formula	space group	case	theory	migration barrier [eV]
AlO$_2$	#15	O vacancy diffusion, ion charge: -2, path: the easiest	ML-HSE06 on a learned potential's paths	1.14
Ca$_2$MnBO$_6$	#11	Ca vacancy diffusion, ion charge: 2, path: the easiest	ML-r2SCAN+U on a learned potential's paths	1.78
Sr$_3$SmScO$_6$	#167	Sr vacancy diffusion, ion charge: 2, path: the easiest	ML-HSE06 on a learned potential's paths	1.71
Zr$_3$SnN	#221	N$_{\mathrm{i}}$ migration, path: the easiest	ML-r2SCAN on a learned potential's paths	1.14
Sr$_2$CrO$_5$	#12	Cr vacancy diffusion, ion charge: 3, path: the easiest	ML-HSE06 on a learned potential's paths	1.86
ordered Hf$_{0.25}$Ti$_{0.75}$O$_2$	#8	O vacancy diffusion, ion charge: -2, path: the easiest	ML-HSE06 on a learned potential's paths	0.68
Ra₃PtPbO₆	R3̄c	Ra vacancy (V(Ra)) diffusion, ion charge: 2, path: the easiest	ML-HSE06 on a learned potential's paths	1.50
Rb2Co2(TeO3)3F2	Cm	F migration by the interstitial mechanism, charge: -1, path: the easiest	ML-HSE06 on a learned potential's paths	0.45
YMgTaFe$_3$O$_{10}$	#2	Y vacancy diffusion, ion charge: 1, path: the easiest	ML-r2SCAN on a learned potential's paths	2.90
Cu2MgSnS4	I-42m	Cu migration by the vacancy mechanism, charge: 1, path: the easiest	ML-HSE06 on a learned potential's paths	1.04
LiAg$_2$VS$_4$	#121	Li$_{\mathrm{i}}$ migration, ion charge: 2, path: the easiest	ML-r2SCAN+rVV10 on a learned potential's paths	0.23
SrNb$_2$O$_4$	#193	O$_{\mathrm{i}}$ migration, path: the easiest	ML-r2SCAN on a learned potential's paths	0.82
Cs2TlCoCl6	Immm	Tl migration by the vacancy mechanism, charge: 1, path: the easiest	ML-r2SCAN+U+rVV10 on a learned potential's paths	1.04
K5PdAuO2	P4/mmm	O migration by the vacancy mechanism, charge: -2, path: the easiest	ML-HSE06 on a learned potential's paths	1.08
BeIn$_4$As$_4$S	#160	Be$_{\mathrm{i}}$ migration, ion charge: 2, path: the easiest	ML-r2SCAN on a learned potential's paths	1.05
Fe	#225	Fe vacancy diffusion, path: the easiest	ML-r2SCAN on a learned potential's paths	0.66